These calculated values have been blurred a little, so none is exact

| compound | symmetry | case | method | remark | result |
|---|---|---|---|---|---|
| cuprite (red copper oxide) | - | defect pair of H at an interstitial site and Cl replacing O | approximate hybrid DFT (HSE06) | the host may rearrange around Cl_O(-1); the host may rearrange around H_i(-1) | binding energy (positive if they attract) (Cl_O(-1) + H_i(-1) → Cl_O–H_i(-2)) 0.46 eV |
| zircon (ZrSiO4) | - | defect pair of P replacing Si and Al replacing Si | approximate hybrid DFT (HSE06) | - | binding energy (positive if they attract) (between neutral defects) 5.16 eV |
| α-aluminum(III) oxide | - | defect pair of Zn replacing Al and Ca replacing Al | approximate hybrid DFT (HSE06) | - | binding energy (positive if they attract) (Ca_Al(-1) + Zn_Al(-1) → Ca_Al–Zn_Al(-2)) -0.26 eV |
| rock salt titanium(III) nitride | - | C hopping between interstitial positions | approximate DFT (r2SCAN) | - | migration barrier (in all three dimensions) 2.19 eV |
| monoclinic hafnium(IV) oxide | - | defect pair of Ti replacing Hf and Lu replacing Hf | approximate hybrid DFT (HSE06) | - | transition level above valence band (+1/0) 0.5 eV |
| 4H-SiC | P63mc | P on Si's site next to a vacancy of C | approximate hybrid DFT (HSE06) | - | binding energy (positive if they attract) (between neutral defects) 1.93 eV |
| 2H-moly disulfide | P63/mmc, No. 194 | defect pair of H at an interstitial site and W replacing Mo | approximate hybrid DFT (HSE06) | - | binding energy (positive if they attract) (Fermi level at the conduction band's bottom) 0.09 eV |
| hafnium zirconate (HfZrO4) | Pc, No. 7 | defect pair of Ta replacing Hf and N replacing O, an ordered alloy | approximate hybrid DFT (HSE06) | - | transition level below conduction band (-1/-2) 0.29 eV |
| rhombohedral lanthanum aluminium oxide | R-3c, No. 167 | defect pair of N replacing O and N replacing O | approximate hybrid DFT (HSE06) | - | transition level above valence band (+3/+2) 2.15 eV |
| 2H-tungsten(IV) sulfide | - | defect pair of a vacancy on the W sublattice and Ta replacing W | approximate hybrid DFT (HSE06) | - | binding energy (positive if they attract) (Ta_W(-1) + v_W(0) → Ta_W–v_W(-1)) 0.48 eV |
| wurtzite aluminium nitride | P63mc, No. 186 | defect pair of a vacancy on the N sublattice and O replacing N | approximate hybrid DFT (HSE06) | - | binding energy (positive if they attract) (between neutral defects) 1.47 eV |
| wurtzite gallium mononitride | - | defect pair of F at an interstitial site and Be replacing Ga | approximate hybrid DFT (HSE06) | Be_Ga–F_i can rearrange into a lower defect; F_i can rearrange into a lower defect | binding energy (positive if they attract) (Be_Ga(-1) + F_i(0) → Be_Ga–F_i(-1)) 0.8 eV |
| rutile tin(IV) oxide | - | defect pair of N replacing O and Al replacing Sn | approximate hybrid DFT (HSE06) | Al_Sn–N_O(+3) has rearranged away from the named sites | transition level above valence band (+4/+3) 0.97 eV |
| sphalerite-type cadmium(II) telluride | - | defect pair of H at an interstitial site and H at an interstitial site | approximate hybrid DFT (HSE06) | - | binding energy (positive if they attract) (H_i(-1) + H_i(+1) → H_i–H_i(0)) 2.76 eV |
| diamond cubic elemental silicon | - | defect pair of Pt on a lattice site and N on a lattice site | approximate hybrid DFT (HSE06) | N_Si–Pt_Si(-1) has rearranged away from the named sites | binding energy (positive if they attract) (Fermi level at the conduction band's bottom) 1.71 eV |
| 2H-tungsten(IV) selenide | - | tungsten–selenium divacancy | approximate hybrid DFT (HSE06) | a lower state of v_Se–v_W(-1) may be missing | binding energy (positive if they attract) (v_Se(0) + v_W(-1) → v_Se–v_W(-1)) 2.37 eV |
| monoclinic zirconium(IV) oxide | - | Cu hopping between interstitial positions, 1+ charge state | approximate DFT (r2SCAN) | - | migration barrier (within the (1 0 0) plane) 1.5 eV |
| zincite (zinc monoxide) | - | defect pair of the Zn self-interstitial and Na replacing Zn | approximate hybrid DFT (HSE06) | Na_Zn–Zn_i(+1) has rearranged away from the named sites; a level of Na_Zn may be missing | binding energy (positive if they attract) (between neutral defects) 5.09 eV |
| diamond-cubic germanium | - | defect pair of S on a lattice site and B on a lattice site | approximate hybrid DFT (HSE06) | - | binding energy (positive if they attract) (between neutral defects) 0.81 eV |
| rutile germanium(IV) oxide | - | Ag hopping between interstitial positions, 2+ charge state, unpaired electrons: 1 | approximate DFT (r2SCAN) | - | migration barrier (along [0 0 1]) 0.29 eV |
| calcium difluoride (CaF2) | Fm-3m, No. 225 | defect pair of a vacancy on the Ca sublattice and O replacing F | approximate hybrid DFT (HSE06) | O_F–v_Ca(-3) may not be converged; O_F–v_Ca can rearrange into a lower defect | binding energy (positive if they attract) (Fermi level at the conduction band's bottom) -1.62 eV |
| cubic Y2O3 | Ia-3 | Al on Y's site next to a vacancy of Y | approximate hybrid DFT (HSE06) | the host may rearrange around Al_Y–v_Y(0) | binding energy (positive if they attract) (Al_Y(0) + v_Y(0) → Al_Y–v_Y(0)) 1.28 eV |
| zinc blende gallium monoarsenide | F-43m, No. 216 | defect pair of Te replacing As and Se replacing As | approximate hybrid DFT (HSE06) | - | binding energy (positive if they attract) (between neutral defects) -0.12 eV |
| rutile titanium(IV) oxide | - | W–vacancy pair moving on the Ti sublattice, 2- charge state | approximate DFT (r2SCAN) | - | migration barrier (along [0 0 1]) 2.2 eV |
| beta-Ga2O3 | C2/m | N on O's site next to interstitial H | approximate hybrid DFT (HSE06) | - | binding energy (positive if they attract) (N_O(-1) + H_i(+1) → N_O–H_i(0)) 1.26 eV |
| antiferrodistortive strontium titanium trioxide | - | defect pair of H at an interstitial site and F replacing O | approximate hybrid DFT (HSE06) | sensitive to the host's soft mode; the perfect host can distort, which the reference lacks | binding energy (positive if they attract) (between neutral defects) -0.81 eV |
| rock salt magnesium monoxide | - | defect pair of a vacancy on the Mg sublattice and F replacing O | approximate hybrid DFT (HSE06) | - | binding energy (positive if they attract) (F_O(+1) + v_Mg(+1) → F_O–v_Mg(+2)) 0.78 eV |
| Si2N2O | Cmc21 | N on O's site next to N on O's site | approximate hybrid DFT (HSE06) | - | transition level above valence band (+1/0) 1.4 eV |
| cubic diamond (carbon) | - | defect pair of S on a lattice site and Mg on a lattice site | approximate hybrid DFT (HSE06) | - | binding energy (positive if they attract) (Fermi level at the conduction band's bottom) 1.42 eV |
| hexagonal La2O3 | P-3m1 | Si on La's site next to a vacancy of La | approximate hybrid DFT (HSE06) | the host may rearrange around Si_La–v_La(+1); Si_La–v_La can rearrange into a lower defect | transition level above valence band (+1/-2) 1.09 eV |
| indium gallium zinc oxide (InGaZnO4) | P2/m, No. 10 | defect pair of the O self-interstitial and W replacing In, an ordered alloy | approximate hybrid DFT (HSE06) | W_In(+3) may not be converged | binding energy (positive if they attract) (Fermi level at the valence band's top) -0.27 eV |
| alpha-quartz SiO2 | P3221 | P on Si's site next to S on O's site | approximate hybrid DFT (HSE06) | - | binding energy (positive if they attract) (P_Si(-1) + S_O(0) → P_Si–S_O(-1)) 1.08 eV |